Estimates, from a fitted model

# ML-estimated E_g [eV]
Na2Zn(SnSe3)2 is 2.14
SrPr2Ir3O10 is 0.12
Nd0.96La0.04ScO3 is 5.60
Bi0.93Sb1.07Se3 is 0.86
Sb1.93Cr0.07Te3 is 0.26
Rb3Li9P3.6As0.4S16 is 3.36
Mg(YS2)2 is 3.31
Cs1.96Rb0.04SnI5Br is 1.37
tetragonal Sr3Ni2(IO2)2 (I4/mmm) is 2.00
tetragonal AgZn2Al0.5In0.5Se4 (I-42m) is 1.85
cubic Cr0.2Ba0.8Te (Fm-3m) is 1.45
GdGa(SbS4)2 is 2.06
GeS5 is 2.56
EuTi2TeO8 is 3.06
ClNb3O6 is 1.68
Sn1.5Ge0.5SSe is 1.05
Al0.16V2.176As0.544O4 is 0.65
CdHBiO2 is 1.82
NaRhS2 is 1.21
Ca4HfN4 is 2.09
SbP2AgF12 is 4.49
In0.4Ga0.47As0.6P0.53 is 1.22
BaLaCuS3 is 2.38
Rb0.1Cs4.9BiP4Se12 is 1.84